TiNi2Ga on N-terminated diamond(110) by ML-r²SCAN => areal energy density of the interface 4.98 J m-2
KCu2H3Ta2O8F2 (C2/m) by ML-HSE => high-frequency dielectric constant 3.22
C6H13N3O11P2Zn2 (P-1) by ML-r²SCAN+rVV10 => mh* 15.1 m₀
amorphous Al0.39Si0.34Ti0.18Pb0.09O1.715 by ML-r²SCAN+rVV10 (remark: a learned potential made the glass) => energy of formation from the elements -3.01 eV atom⁻¹
La0.9Sr0.1O1.45 deposited on GaN by ML-r²SCAN with hybrid band edges (remark: a learned potential made the glass; this method failed a lab check) => conduction-edge offset (La0.9Sr0.1O1.45 relative to GaN) 1.64 eV
amorphous Al45Zr29Hf26 oxide by ML-r²SCAN+rVV10 (remark: a learned potential made the glass) => density 5.82 g/cm^3
HgCdS2 (P-4m2) by ML-DD-r²SCANH with spin-orbit coupling => predicted bandgap energy 1.32 eV
amorphous As14Se23Te63 by ML-r²SCAN with HSE06's shift (remark: a learned potential made the glass; this method failed a lab check) => predicted optical band gap Eg from the Tauc plot 0.66 eV
BaSrV2O7 (Pnma), vacancy-mediated strontium self-diffusion, ion charge: 2, path: the easiest by ML-HSE06 on a learned potential's paths => E_mig 1.51 eV
amorphous Al45B37Ge15Zr3 oxide by ML-r²SCAN+rVV10 (remark: a learned potential made the glass) => density 3.02 g/cm^3
Ag2SO3 (silver sulphite) (P21/c), substitutional chlorine impurity at the oxygen site (Cl_{O}) by ML-HSE (remark: further charges may be stable) => acceptor ionization energy (0/−1) 2.17 eV
O-terminated diamond(001)/V3Pd interface by ML-r²SCAN => areal energy density of the interface -3.92 J m-2